Machine-learning estimates, not calculations

Within ML-HSE06, the As_Ge-Ga_Si pair in SiGe, ordered as zinc blende (the real alloy is random) is found to have a pair binding energy at total charge 0 of 0.63 eV.
Interstitial Co next to a N interstitial in wurtzite AlN was studied in ML-HSE06, where its binding energy (positive if they attract) (between neutral defects) equals 3.59 eV.
Within ML-predicted HSE06, the nearest-neighbour configuration of a vacancy on the Si sublattice and a single K interstitial in α-quartz SiO2 is found to have a binding energy (positive if they attract) (v_Si(-2) + K_i(+1) → v_Si–K_i(-1)) of 4.57 eV.
A missing C atom paired with interstitial Ni in 4H-SiC was studied in ML-predicted HSE06, where its pair binding energy at total charge 0 equals 2.18 eV.
Within surrogate HSE06, the Mo_Sn-N_i pair in rutile SnO2 is found to have an equilibrium binding energy at the conduction band's bottom of 1.19 eV.
The Ge_La-Mn_i pair in A-La2O3 was studied in ML-HSE06, where its binding energy at E_F = mid-gap equals 0.9 eV.
Within estimated HSE06, the Be_C-Cl_i pair in diamond (C) is found to have an equilibrium binding energy at mid-gap of 4.35 eV.
The Na interstitial and substitutional Ge on the Zr site on neighbouring sites in monoclinic ZrO2 (space group P21/c) was studied in ML-predicted HSE06, where its binding energy (positive if they attract) (Fermi level at the conduction band's bottom) equals 0.66 eV.
Within ML-HSE06, Hf on O's site next to W on Hf's site in polar orthorhombic HfO2 is found to have a binding energy for Hf_O(-2) + W_Hf(-4) → Hf_O–W_Hf(-6) of 1.72 eV.
Within estimated HSE06, interstitial F next to interstitial Ni in periclase (MgO) is found to have a fixed-charge binding energy (q = 0) of 0.79 eV.
The 1NN complex of Ca at a site normally held by Zr with the N_i defect in HfZrO4 (space group Pc) (an ordered alloy) was studied in ML-HSE06, where its binding energy (positive if they attract) (Ca_Zr(-2) + N_i(-1) → Ca_Zr–N_i(-3)) equals -0.06 eV.
Within estimated HSE06, a complex of a carbon atom occupying a nitrogen site and substitutional phosphorus on the nitrogen sublattice in Si2N2O (space group Cmc21) is found to have a binding energy (positive if they attract) (C_N(+1) + P_N(+1) → C_N–P_N(+2)) of 1.19 eV.
The F-on-O substitution and Mo on the Ga sublattice side by side in beta-Ga2O3 was studied in estimated HSE06, where its binding energy of the neutral pair equals 0.07 eV.
A complex of the vanadium interstitial and a magnesium substitutional on gallium in indium gallium zinc oxide InGaZnO4 (space group P2/m, No. 10) (ordered alloy) was studied in ML-estimated HSE, where its binding energy (isolated defects minus complex) for neutral defects equals 3.19 eV.
Within ML-estimated HSE06, Mn occupying one Ga site and substitutional Zn on the Ga site on neighbouring sites in wurtzite GaN is found to have a Fermi-level-dependent binding energy at mid-gap of 0.2 eV.
Within ML-estimated HSE06, one Sr atom in place of a host Al atom directly beside an extra Cu atom between lattice sites in θ-Al2O3 is found to have a binding energy (attraction positive) for Sr_Al(-1) + Cu_i(-1) → Sr_Al–Cu_i(-2) of 0.21 eV.